Q: What does ML-r²SCAN give for CsGa2P5O16 [Pc] (at 300 K)?
A: The κ_lat without phonon-isotope scattering is 1.45 W m-1 K-1.